Estimates for ideal, clean interfaces

Ti-ended Ti$_{2}$AlN (0001) covered by CuZn (110) by ML-r²SCAN+rVV10 (remark: this method has passed no lab check, and failed one on pairs that react) → interfacial work of separation 4.18 J m⁻²